Surrogate-model predictions for real and hypothetical materials:

crystal; space group; method; maximum polar-mode LO frequency ωLO [cm^-1]
ordered W0.25Mo0.75SeS; No. 156; ML-r2SCAN+rVV10 and r2SCAN; 449